crystal	space group	case	theory	remark	result
Pd₂Ga/AlAs(001) metal-semiconductor junction	-	-	ML-r²SCAN	-	interfacial energy γ 0.8 J/m2
IrO2 on c-BN(110)	-	-	ML-r2SCAN with HSE06 band edges	this method failed a lab check	Schottky barrier height for electrons 4.6 eV
orthorhombic Mg₂PrC₄	Immm, no. 71	-	ML-r2SCAN, quasi-harmonic to first order	-	α_V/3 at room temperature (r2SCAN) 11 ×10⁻⁶ K⁻¹
orthorhombic LaMgRh	Pnma, no. 62	-	ML-r²SCAN	-	incompressibility 70 GPa
ZrN/GaSb(100) metal-semiconductor junction	-	-	ML-r²SCAN	-	interfacial energy γ 1.3 J/m2
LiSmS2	P3m1	-	ML-r²SCAN	4f levels left out	predicted band gap 2.7 eV
triclinic Cs₄NaLiYTiSb₄	P1̄, no. 2	-	ML-r²SCAN	-	Tr(κ_L)/3 of the isotopically pure material at room temperature (BTE, r2SCAN functional) 0.6 W/m-K
Cs3Al(NbO4)2	P-3m1	-	ML-r²SCAN	without LO-TO splitting	highest-frequency Γ mode without LO–TO splitting 928 cm-1
InAlAs (In fraction 0.5)/InAlAs (In fraction 0.3125) heterojunction, (110) orientation, at the in-plane lattice constant of InP	-	-	ML-HSE06 with spin–orbit coupling	this method failed a lab check	E_v(In₀.₅Al₀.₅As) - E_v(In₀.₃₁₂₅Al₀.₆₈₇₅As) 0.0 eV
orthorhombic BaAl₄O₇	Pnma, no. 62	S at the O position, under the most favorable growth conditions for the defect	ML-r2SCAN with HSE06 band edges	further charges may be stable	formation energy (E_F = E_g/2) 1.1 eV
Mo₂B/Ge(110) metal-semiconductor junction	-	-	ML-r2SCAN with HSE06 band edges	this method failed a lab check	Schottky barrier height for electrons 0.5 eV
Pb₀.₅₈Ta₀.₂₅P₀.₁₇O₁.₆₃ glass	-	-	ML-r²SCAN	a learned potential made the glass	static dielectric constant 19